formula, symmetry, case, functional, remark, result
SrYAgTe2Se, Cmcm, -, ML-r2SCAN and r2SCAN+rVV10, -, total (electronic + ionic) dielectric constant 16.0
YScO3/AlLuO3 on LaInO3(001), -, -, an ML model of a dielectric-dependent hybrid with spin–orbit coupling, this method failed a lab check, valence band offset (YScO3 relative to AlLuO3) -0.09 eV
HfRu on CdTe(110), -, -, ML-r2SCAN, -, interface energy E_int 0.99 J m⁻²
β-(Al0.375Ga0.625)2O3/β-(In0.25Ga0.75)2O3 heterojunction grown on β-Ga2O3(−201), -, -, an ML model of a dielectric-dependent hybrid with spin–orbit coupling, this method failed a lab check, conduction band offset (β-In0.5Ga1.5O3 relative to β-Al0.75Ga1.25O3) -0.77 eV
YVO2(SeO3)2, P21/m, -, ML-r2SCAN, -, hole effective mass mp* 2.57 m₀
(0001)-oriented Sr2RuGa6 surface, P-3m1, -, ML-RPBE, -, RPBE ΔE_ads(*N) 0.06 eV
LaOs2–InAs(110) interface, -, -, ML-r2SCAN, -, interface energy E_int -1.10 J m⁻²
Al0.69Si0.23B0.08O0.68N0.63 glass, -, -, ML-r2SCAN+rVV10, a learned potential made the glass, E 184 GPa
ZnSTe (Te content 87.5%)/In0.1875Al0.25Ga0.5625As0.9375Sb0.0625 heterojunction grown on GaAs(001), -, -, ML-HSE06 with spin–orbit coupling, this method failed a lab check, conduction band offset (In0.1875Al0.25Ga0.5625As0.9375Sb0.0625 relative to ZnS0.125Te0.875) -0.56 eV
"CoCr electrode on Al2O3, with 2 O/nm² at the interface", -, -, ML-r2SCAN, a learned potential made the glass, unrelaxed work of separation 2.02 J m⁻²
SrLaZn2In2, I-42m, (001) surface, ML-r2SCAN, -, vacuum work function 2.41 eV
K3Ca2NiS6O24, P21/m, -, ML-r2SCAN+U and HSE06, -, high-frequency dielectric constant 2.73